At the ML-r2SCAN+rVV10 level, tetragonal SnMgAg2Se4 (I-42m) shows an E_coh of 3.3 eV atom⁻¹.
According to ML-DFT-r2SCAN, monoclinic NiB3 (C2/m) has an E_coh of 5.8 eV atom⁻¹.
According to ML-r2SCAN+rVV10, CoBi6Br10 (P-1) has an E_coh of 2.7 eV atom⁻¹.
At the ML-DFT-r2SCAN level, rhombohedral GaTi6C (R-3) shows an E_coh of 5.2 eV atom⁻¹.
At the ML-r2SCAN+rVV10 level, monoclinic Si12H15CNO6 (P21) shows an E_coh of 4.4 eV atom⁻¹.
At the ML-DFT-r2SCAN level, monoclinic Mo9Si (P21/c) shows an E_coh of 5.6 eV atom⁻¹.
According to ML-r2SCAN+rVV10, monoclinic Ga3TlMn3PuO10 (Cm) has an E_coh of 5.1 eV atom⁻¹.
According to ML-r2SCAN+rVV10, Ba2FeCu4Si2Se9 (Immm) has an E_coh of 4.1 eV atom⁻¹.
At the ML-r2SCAN+rVV10 level, cubic YNOF6 (Pa-3) shows an E_coh of 4.4 eV atom⁻¹.
At the ML-DFT-r2SCAN level, orthorhombic Al3Mn13 (Amm2) shows an E_coh of 3.4 eV atom⁻¹.
At the ML-DFT-r2SCAN level, CaLa4Ga5 (R-3m) shows an E_coh of 3.8 eV atom⁻¹.
According to ML-DFT-r2SCAN, tetragonal Mn2NbHf (I4/mmm) has an E_coh of 4.8 eV atom⁻¹.